Surrogate-model predictions

cubic HfRu(100) with a CsCl-type HoRh(100) overlayer / surrogate r2SCAN+rVV10 / work of separation per unit area 5.12 J/m2
tetragonal BaS3(101) with a hexagonal Tc(10-11) overlayer / surrogate r2SCAN+rVV10 (remark: this method failed a lab check: work of separation) / work of separation per unit area 3.17 J/m2
trigonal Ag2F(01-11) with a tetragonal Ni3P(110) overlayer / surrogate r2SCAN+rVV10 / work of separation per unit area 1.65 J/m2
rhombohedral RbSmS2(0001) with an orthorhombic IrSi(011) overlayer / surrogate r2SCAN+rVV10 (remark: this method failed a lab check: work of separation) / work of separation per unit area 0.35 J/m2
Rh(111) coating on V-terminated V3Si(111) / surrogate r2SCAN+rVV10 (remark: this method has passed no lab check, and failed one on pairs that react) / interface separation energy 5.35 J/m2
tetragonal CuGaSe2(110) with a hexagonal Zr5Ge3(10-10) overlayer / surrogate r2SCAN+rVV10 (remark: this method failed a lab check: work of separation) / work of separation per unit area 2.51 J/m2
AgMg(110) coating on YPO4(100) / surrogate r2SCAN+rVV10 (remark: this method failed a lab check: a work of adhesion's change between two substrates) / interface separation energy 0.71 J/m2
thortveitite-type In2Si2O7(110) with a L12 VRh3(110) overlayer / surrogate r2SCAN+rVV10 (remark: this method failed a lab check: work of separation) / work of separation per unit area 2.14 J/m2
body-centered cubic Li(100) with a fcc Cu(100) overlayer / surrogate r2SCAN+rVV10 / work of separation per unit area 2.01 J/m2
P4/mmm CuAu(110) on P63/mcm Zr5Si3(0001) / surrogate r2SCAN+rVV10 / work of separation per unit area 3.24 J/m2
Cmc21 Si2N2O(100) on P3121 GeO2(10-10) / surrogate r2SCAN+rVV10 / work of separation per unit area 4.51 J/m2
Pm-3m Ti3InN(100) on P4/mmm Sr2Nb5O9(001) / surrogate r2SCAN+rVV10 / work of separation per unit area 3.51 J/m2
P-3m1 CaMg2N2(0001) on Pnma SrCO3(001) / surrogate r2SCAN+rVV10 / work of separation per unit area 0.76 J/m2
rhombohedral NaHF2(01-12) with a cubic Mg2Sn(110) overlayer / surrogate r2SCAN+rVV10 / work of separation per unit area 0.7 J/m2
tetragonal Nb4N5(100) with a tetragonal Ti5Si4(001) overlayer / surrogate r2SCAN+rVV10 / work of separation per unit area 2.98 J/m2
orthorhombic BaCu2S2(001) with a tetragonal TaMoN(001) overlayer / surrogate r2SCAN+rVV10 (remark: this method failed a lab check: work of separation) / work of separation per unit area 1.5 J/m2